{"formula": "Cu1 Ir1 Pd1 Zr1", "sg": "Pmmm", "xc": "ML-r2SCAN meta-GGA", "density of electronic states at ε_F [per eV per atom]": 0.181}